Output of a DFT surrogate:

We ran ML-r²SCAN+rVV10 on P63/mmc SrIn2P2(0001) on Cmce P(010) (remark: this method failed a lab check) and found that its interfacial work of separation is 0.91 J m⁻².
We ran ML-r²SCAN+rVV10 on ScTe(10-10) grown on GaAs(111)A, lattice match 3 (remark: this method failed a lab check) and found that its interfacial work of separation is 0.69 J m⁻².
We ran ML-r²SCAN+rVV10 on hexagonal CuAlO2(10-10) grown on Pb(100) (remark: this method failed a lab check) and found that its interfacial work of separation is 0.58 J m⁻².
When Li2Se(110) grown on TaN(10-10) (P-6m2) is calculated with ML-r²SCAN+rVV10 (remark: this method failed a lab check), the interfacial work of separation is 0.62 J m⁻².
We ran ML-r²SCAN+rVV10 on LaOBr(001) grown on TlInTe2(100), lattice match 3 (remark: this method failed a lab check) and found that its interfacial work of separation is 0.19 J m⁻².
We ran ML-r²SCAN+rVV10 on RbO(011) grown on SrS(100) (remark: this method failed a lab check) and found that its interfacial work of separation is 0.19 J m⁻².
When P63/mmc BaAgP(10-12) on Imma Zn2SnO4(100) [spinel (110)] is calculated with ML-r²SCAN+rVV10 (remark: this method failed a lab check), the interfacial work of separation is 1.80 J m⁻².
When P-3m1 Ta2C(10-10) on P-3m1 Ho2O2Se(0001) is calculated with ML-r²SCAN+rVV10 (remark: this method failed a lab check), the interfacial work of separation is 2.33 J m⁻².
When Cr(100) grown on NbB2(0001), lattice match 3 is calculated with ML-r²SCAN+rVV10 (remark: this method failed a lab check), the interfacial work of separation is 4.26 J m⁻².
We ran ML-r²SCAN+rVV10 on Pd2Si(10-10) grown on Se(10-10) (remark: this method failed a lab check) and found that its interfacial work of separation is 1.38 J m⁻².
We ran ML-r²SCAN+rVV10 on CdGeAs2(110) grown on InAs(110) (remark: this method failed a lab check) and found that its interfacial work of separation is 1.24 J m⁻².
We ran ML-r²SCAN+rVV10 on Al(100) grown on CoSi2(111) (remark: this method failed a lab check) and found that its interfacial work of separation is 2.42 J m⁻².
We ran ML-r²SCAN+rVV10 on Pm-3m ScAl3(111) on P63/mmc MoSe2(0001) (remark: this method failed a lab check) and found that its interfacial work of separation is 0.55 J m⁻².
When NdSF(001) grown on B13C2(01-12) is calculated with ML-r²SCAN+rVV10 (remark: this method failed a lab check), the interfacial work of separation is 1.87 J m⁻².
When Pnnm RuP2(010) on P63/mmc Ti2AlC(0001) is calculated with ML-r²SCAN+rVV10 (remark: this method failed a lab check), the interfacial work of separation is 4.33 J m⁻².
We ran ML-r²SCAN+rVV10 on Al(100) grown on Sm2O2Te(102), lattice match 2 (remark: this method failed a lab check) and found that its interfacial work of separation is 0.89 J m⁻².
We ran ML-r²SCAN+rVV10 on I41/amd Mg2NF(001) on I41/amd TiO2(101) (remark: this method failed a lab check) and found that its interfacial work of separation is 1.11 J m⁻².
We ran ML-r²SCAN+rVV10 on Cu(100) grown on PbS(100) (remark: this method failed a lab check) and found that its interfacial work of separation is 1.29 J m⁻².
We ran ML-r²SCAN+rVV10 on CuAl2(211) grown on ZnGa2O4(100) (remark: this method failed a lab check) and found that its interfacial work of separation is 2.71 J m⁻².
We ran ML-r²SCAN+rVV10 on P63/mmc Sr(10-11) on Pm-3m YPt3(110) (remark: this method failed a lab check) and found that its interfacial work of separation is 3.16 J m⁻².
When P63mc BeO(0001)A on F-43m CdSe(110) is calculated with ML-r²SCAN+rVV10 (remark: this method failed a lab check), the interfacial work of separation is 0.68 J m⁻².
When NbFeSb(110) grown on SrNb4O6(001) is calculated with ML-r²SCAN+rVV10 (remark: this method failed a lab check), the interfacial work of separation is 1.65 J m⁻².
When Pm-3m HoTl(111) on P63/mmc MgAs(10-10) is calculated with ML-r²SCAN+rVV10 (remark: this method failed a lab check), the interfacial work of separation is 1.94 J m⁻².
When Cu(111) grown on CuGaS2(101), lattice match 2 is calculated with ML-r²SCAN+rVV10 (remark: this method failed a lab check), the interfacial work of separation is 1.41 J m⁻².